Q: What does ML-r2SCANh give for rhombohedral zinc tin trioxide [No. 161]?
A: The estimated SOC-corrected band gap is 2.95 eV.

Q: What does ML-r²SCAN give for tetragonal Y5InGa2 [No. 140]?
A: The atomisation energy per atom is 4.17 eV per atom.

Q: What does ML-r²SCAN give for Ca4SnS5 [P-3]?
A: The c-axis electron effective mass is 0.68 mₑ.

Task: estimate the ML-r²SCAN result for SrYCuSbO6 [Pc].
Answer: estimated SOC-corrected band gap 1.18 eV

Q: What does ML-r2SCAN+U give for Mg2FeTaO6 [R3] (at 300 K)?
A: The lattice thermal conductivity κ_L for 100 nm grains is 4.7 W/m·K.

Task: estimate the ML-r²SCAN result for monoclinic Ba2SrF8 [No. 12].
Answer: glass limit of κ_lat 0.761 W/m·K

Q: What does ML-MS2 give for cubic IrMo [No. 227]?
A: The total magnetic moment per atom is 0.000 μ_B/atom.

Task: estimate the ML-r²SCAN result for cubic Zn2Ta2O7 [No. 227].
Answer: pressure derivative of the band gap 12 meV/GPa

Q: What does ML-r²SCAN give for tetragonal LuZr2Mn9 [No. 123]?
A: The interband contribution to ε_2 at 1 eV is 31.5.

Task: estimate the ML-r²SCAN result for tetragonal Fe4RuPt5 [No. 83].
Answer: μ_0M 0.992 T

Task: estimate the ML-r²SCAN result for tetragonal CaIr4Sb2 [No. 136].
Answer: density of states at the Fermi energy including spin-orbit interaction 0.480 per eV per atom

Task: estimate the ML-r2SCAN+U result for orthorhombic In7SbMo4W8O48 [No. 60].
Answer: volumetric mass density 5.02 g/cm^3

Q: What does ML-HSE give for hexagonal Ba3Ra7Ta4Cd2O22 [No. 187]?
A: The R (below E_g) is 0.111.

Task: estimate the ML-r2SCAN with HSE06 band edges result for a N-on-Ge antisite in tetragonal NaLiGeWN4 [No. 82] (remark: further charges may be stable).
Answer: donor level (+/0) below E_c 2.14 eV

Task: estimate the ML-r²SCAN result for tetragonal Sn2Rh5SbB2 [No. 127].
Answer: interband contribution to ε_2 at 0.75 eV 40.8

Task: estimate the ML-r²SCAN result for tetragonal Mg4NbPd3 [No. 119].
Answer: interband contribution to ε_2 at 2 eV 19.9